Surrogate-model predictions

1. NaCl-type LaBi(100)/AlB2-type YbSi2(11-21) interface: ML-r2SCAN+rVV10 interfacial work of separation 1.08 J/m²
2. cubic YZn(111)/body-centered cubic Ra(110) interface: ML-r2SCAN+rVV10 interfacial work of separation 1.3 J/m²
3. cubic GaP(110)/tetragonal CuGaS2(101) interface: ML-r2SCAN+rVV10 interfacial work of separation 0.76 J/m²
4. cubic Rb2O(111)/hexagonal MoS2(0001) interface: ML-r2SCAN+rVV10 interfacial work of separation 0.43 J/m²